Estimates, from a fitted model

# ML-estimated formation energy [eV/atom]; ML-estimated modulus of compression [GPa]; ML-estimated thermal conductivity κ [W/(m K)]; ML-estimated characteristic Debye temperature [K]; ML-estimated volume per atom [Å³]
FO10Ti3Y3: -3.7 192 2.0 581 11.5
InICl6: -0.74 10.1 0.73 143 30
AlDyHgZr2: -0.44 91 12 268 22
BrHoO (P4/nmm, no. 129): -3.3 47.4 3.4 236 19.8
iron trihydride (FeH3): 0.08 107 17 734 5.7
MnP4Pb2WO16: -2.3 72 1.6 346 13.2
F6Na2Ni: -2.3 29.7 2.3 323 12.3
MoK2: 0.29 8.7 25 126 47
CuF3S2: -1.3 16.9 1.5 223 16.2
BaBr: -2.1 28.3 21 157 36
Cd2Ge5P8: -0.13 68 5.4 338 21
Gd3Pd: -0.49 48.4 3.5 162 28
O3PrSm: -3.8 141 2.0 384 15.4
AlFeN2: -0.9 182 35 630 10.7
Hf0.98Ti0.02C0.96: -1.1 243 34 566 12.7
Na5O4Tl: -1.4 53 3.3 340 14.8